Formula  Space group  Theory  Estimated band gap [eV]
HfGe5N8  C2/m  ML-HSE  3.04
orthorhombic FH2KZn  Pnma  ML-HSE  4.74
tetragonal sodium calcium neptunium sulfide (Na3Ca2NpS6)  I4mm  ML-HSE  1.78
orthorhombic strontium scandium gallium sulfide (Sr2ScGaS5)  Cmc21  ML-DD-r2SCANH with spin-orbit coupling  3.45